# Values estimated by a neural network for possibly hypothetical materials

compound & symmetry & system & functional & remark & result \\
\hline
AlSiSe & R-3m & - & ML-GGA-PBEsol & - & Young's modulus 55 GPa \\
CuGaSSe & Cc & copper monovacancy (V$_{Cu}$), at the allowed chemical potentials that minimize its formation energy & ML-r²SCAN+rVV10 with HSE06 band edges & further charges may be stable & E$_f$(q = -1, E$_F$ = E$_{VBM}$) 0.59 eV \\